TiCuFe in Imma by ML-r2SCAN -> imaginary part of the relative permittivity at 633 nm 24
NiRh2Ga3 in P4/mmm by ML-r2SCAN -> spin-orbit-corrected formation energy per atom -0.6 eV/atom